Values estimated by a neural network

crystal	symmetry	method	T_Debye [K]
ZnSiTe	Pbca, no. 61	ML-r²SCAN	282
Hf2Sc3Ta3Rh8	Pmm2, no. 25	ML-r²SCAN	284
Sr4Zn3Sn	R-3m, no. 166	ML-r²SCAN	218
Sc2SiS	P63/mmc	ML-r²SCAN	512
Sc10SnPdPt8	P4/mmm, no. 123	ML-r²SCAN	250
AgNi2GaO4	I-42m, no. 121	ML-r²SCAN	323
Ba3Ca5Ga2Pd2Pt7	R-3m, no. 166	ML-r²SCAN	197
La6IrAg5	Cmmm, no. 65	ML-r²SCAN	153
BaSrAs5Rh4Au2	R-3m, no. 166	ML-r²SCAN	228
La2YSb3	Ia-3, no. 206	ML-r²SCAN+rVV10	241
Sr3Y3Mg22	P4/mmm, no. 123	ML-r²SCAN	332
Zr4RhCu	Cmmm, no. 65	ML-r²SCAN	326
Sc5In2NTe	P4/mmm, no. 123	ML-r²SCAN+rVV10	361
Ti2MnIr3O12	R-3m, no. 166	ML-r²SCAN	557
MgRh2SnO6	R3, no. 146	ML-r²SCAN	555
CaGaRhAu2	I-4m2, no. 119	ML-r²SCAN	190
YNiCu	Cmcm	ML-r²SCAN	297
Sc6GeTe2S3	C2/m, no. 12	ML-r²SCAN	408
SnS2F10	C2/c, no. 15	ML-r²SCAN+rVV10	205
Gd2SbN	Pmmn	ML-r²SCAN	248
SrPtSb	I41md, no. 109	ML-r²SCAN+rVV10	208
AuAlO2	P63/mmc, no. 194	ML-r²SCAN	434
Fe2Bi12As3P3O36	Pnma, no. 62	ML-r²SCAN+U	321
La3Mg4Zn2B6Mo6	Cm, no. 8	ML-r²SCAN	397
Zr5Cu6	P-3m1, no. 164	ML-r²SCAN+rVV10	292
La4N3F	Cmmm, no. 65	ML-r²SCAN	372
SrMn3Al3Ir16	Cmmm, no. 65	ML-r²SCAN	355
Cu2BInSe4	I-42m	ML-r²SCAN	291
CsAu2Zn	R-3m, no. 166	ML-r²SCAN	134
Hf3Ta3BC2	P-3m1, no. 164	ML-r²SCAN	392
TiNbAlC	P-6m2, no. 187	ML-r²SCAN	657
La9ZnCu6O19	R-3, no. 148	ML-r²SCAN+rVV10	373